Estimates for ideal, clean interfaces

P6/mmm HfB2(0001) on Fm-3m DyH2(111) by ML-predicted r²SCAN+rVV10 -> work of separation 3.31 J/m²
YAg (110) [Pm-3m]/PdGa (100) [P213] interface by ML-predicted r²SCAN+rVV10 -> work of separation 2.6 J/m²
CaSO4 (001) [Cmcm]/Rb2PtS2 (011) [Immm] interface by ML-predicted r²SCAN+rVV10 -> work of separation 0.37 J/m²
Pnnm OsSb2(010) on I41/amd ScPO4(100) by ML-predicted r²SCAN+rVV10 -> work of separation 0.46 J/m²
thortveitite-structured Y2Si2O7 (111)–Pd (001) interface by ML-predicted r²SCAN+rVV10 (remark: this method failed a lab check: a work of adhesion's change between two substrates) -> work of separation 0.99 J/m²
Pm-3n Nb3Pt(100) on I-42m NiSi3P4(100) by ML-predicted r²SCAN+rVV10 (remark: this method failed a lab check: work of separation) -> work of separation 3.97 J/m²
P63/mmc Cr2AlC(0001) on I-4 Ni3P(101) by ML-predicted r²SCAN+rVV10 -> work of separation 4.64 J/m²
InGaN2 (110) [Pmc21] [wurtzite (10-10)]/AlInN2 (010) [Pmc21] [wurtzite (10-10)] interface by ML-predicted r²SCAN+rVV10 -> work of separation 3.73 J/m²
NaRhO2 (10-14) [R-3m]/PbTe (100) [Fm-3m] interface by ML-predicted r²SCAN+rVV10 -> work of separation 0.78 J/m²
P63/mmc V2GaC(0001) on Pm-3n V3Sb(100) by ML-predicted r²SCAN+rVV10 -> work of separation 4.45 J/m²
Nb5Se4 (100) [I4/m]/Y2BiO2 (101) [I4/mmm] interface by ML-predicted r²SCAN+rVV10 -> work of separation 0.42 J/m²
Fddd TiGe2(111) on I4/mcm Co2B(101) by ML-predicted r²SCAN+rVV10 -> work of separation 3.51 J/m²
Mg(0001) on AlF3(10−10) (rhombohedral trifluoride structure) by ML-predicted r²SCAN+rVV10 (remark: this method failed a lab check: a work of adhesion's change between two substrates) -> work of separation 0.67 J/m²
BP (110) [F-43m]/SnS (100) [Pnma] interface by ML-predicted r²SCAN+rVV10 -> work of separation 0.45 J/m²
CeO2 (111) [Fm-3m]/Zn2V2O7 (110) [C2/m] interface by ML-predicted r²SCAN+rVV10 -> work of separation 1.22 J/m²
Ga2Te5 (100) [I4/m]/SrMg2As2 (10-11) [P-3m1] interface by ML-predicted r²SCAN+rVV10 -> work of separation 0.38 J/m²
Yb (111) [Fm-3m]/YCu5 (0001) [P6/mmm] interface by ML-predicted r²SCAN+rVV10 -> work of separation 2.42 J/m²
PdCu3 (111) [Pm-3m]/AlTi4N3 (0001) [P63/mmc] interface by ML-predicted r²SCAN+rVV10 -> work of separation 4.48 J/m²
SiO2 (110) (rutile type)–AgMg (110) interface by ML-predicted r²SCAN+rVV10 (remark: this method failed a lab check: a work of adhesion's change between two substrates) -> work of separation 0.97 J/m²
LuIr2 (100) [Fd-3m]/Sr2Nb5O9 (001) [P4/mmm] interface by ML-predicted r²SCAN+rVV10 -> work of separation 2.11 J/m²
PdSi (011) [Pnma]/K2S (110) [Fm-3m] interface by ML-predicted r²SCAN+rVV10 (remark: this method failed a lab check: work of separation) -> work of separation 1.03 J/m²
Fm-3m Pd(111) on Cmcm HfSi2(010) by ML-predicted r²SCAN+rVV10 -> work of separation 4.66 J/m²
Bi3Se4 (0001) [R-3m]/ThN (100) [Fm-3m] interface by ML-predicted r²SCAN+rVV10 -> work of separation 1.87 J/m²
P-3m1 SrZn2As2(0001) on P21/c Ba2Bi2O5(10-1) by ML-predicted r²SCAN+rVV10 -> work of separation 0.81 J/m²
ScB2 (11-20) [P6/mmm]/Tb (10-11) [P63/mmc] interface by ML-predicted r²SCAN+rVV10 -> work of separation 3.09 J/m²
Fddd TiGe2(111) on P63/mcm Sc5Ge3(10-11) by ML-predicted r²SCAN+rVV10 -> work of separation 2.45 J/m²
FeRh (100) [Pm-3m]/LaAsTe (101) [Pnma] interface by ML-predicted r²SCAN+rVV10 (remark: this method failed a lab check: work of separation) -> work of separation 2 J/m²
Li2Te (111) [Fm-3m]/Ho2O2Se (0001) [P-3m1] interface by ML-predicted r²SCAN+rVV10 -> work of separation 0.5 J/m²
WC (10-10) [P-6m2]/CoGe2 (110) [Cmce] interface by ML-predicted r²SCAN+rVV10 -> work of separation 3.66 J/m²
P63/mmc Nb2AlC(0001) on F-43m GaAs(111)A by ML-predicted r²SCAN+rVV10 (remark: this method failed a lab check: work of separation) -> work of separation 2.89 J/m²
Fd-3m LaRh2(111) on Cmcm BaPd(010) by ML-predicted r²SCAN+rVV10 -> work of separation 1.52 J/m²
ThTe (111) [Pm-3m]/MnPt (110) [P4/mmm] interface by ML-predicted r²SCAN+rVV10 -> work of separation 2.79 J/m²